Machine-learning estimates, not calculations

Compound, Space group, System, Method, Result
cubic diamond (carbon), -, H_i–F_C pair, surrogate DFT-HSE06, binding energy (energy released on pairing) for neutral pair from neutral constituents 4.29 eV
monoclinic hafnium oxide, -, Nb_Hf–Br_O pair, ML-estimated DFT-HSE06, binding energy (energy released on pairing) for neutral pair from neutral constituents 1.56 eV
2H-tungsten disulfide, -, Ti_W–Si_W pair, ML-estimated DFT-HSE06, binding energy (energy released on pairing) for Si_W[0] + Ti_W[−] -> (Si_W–Ti_W)[−] 0.23 eV
3C-silicon carbide, -, S_C–O_C pair, estimated DFT-HSE06, binding energy (energy released on pairing) for O_C[0] + S_C[2+] + e⁻ -> (O_C–S_C)[+] 1 eV
α-alumina, "R-3c, #167", Cl_i–Sc_Al pair, estimated DFT-HSE06, binding energy (energy released on pairing) for Sc_Al[0] + Cl_i[−] -> (Sc_Al–Cl_i)[−] 0.8 eV
beta-gallium oxide, "C2/m, #12", vanadium interstitial complexed with a beryllium interstitial, ML-predicted DFT-HSE06, binding energy (energy released on pairing) for Be_i[2+] + vanadium_i[2+] -> (Be_i–vanadium_i)[4+] -1.1 eV
wurtzite ZnO, P63mc, interstitial H next to interstitial K, ML-estimated DFT-HSE06, binding energy (energy released on pairing) for H_i[+] + K_i[+] -> (H_i–K_i)[2+] -0.33 eV
boron nitride, "F-43m, #216", vanadium interstitial complexed with a potassium interstitial, ML-estimated DFT-HSE06, binding energy (energy released on pairing) for Fermi level in the middle of the gap -0.32 eV
bixbyite In2O3, Ia-3, Ga on O's site next to interstitial Fe, ML-estimated DFT-HSE06, binding energy (energy released on pairing) for Fermi level at the conduction band minimum 1.15 eV
magnesium oxide, -, Be_i–Sb_Mg pair, ML-predicted DFT-HSE06, binding energy (energy released on pairing) for Sb_Mg[−] + Be_i[0] + e⁻ -> (Sb_Mg–Be_i)[2−] 1.36 eV
α-quartz SiO2, P3221, Se on O's site next to Sn on Si's site, ML-estimated DFT-HSE06, binding energy (energy released on pairing) for Se_O[0] + Sn_Si[0] -> (Se_O–Sn_Si)[0] 0.57 eV
gallium arsenide, -, Fe_Ga–Ba_Ga pair, estimated DFT-HSE06, binding energy (energy released on pairing) for Ba_Ga[−] + Fe_Ga[−] -> (Ba_Ga–Fe_Ga)[2−] -0.16 eV
bixbyite yttrium oxide, -, Se_O–F_O pair, surrogate DFT-HSE06, binding energy (energy released on pairing) for neutral pair from neutral constituents 0.34 eV
gallium nitride, -, Y_Ga–Re_Ga pair, ML-DFT-HSE06, binding energy (energy released on pairing) for Re_Ga[0] + Y_Ga[0] -> (Re_Ga–Y_Ga)[0] 0.24 eV
diamond-cubic Ge, Fd-3m, interstitial F next to interstitial K, ML-predicted DFT-HSE06, binding energy (energy released on pairing) for Fermi level in the middle of the gap 0.58 eV
aluminum nitride, -, N_i–Na_Al pair, estimated DFT-HSE06, binding energy (energy released on pairing) for Fermi level in the middle of the gap 1.39 eV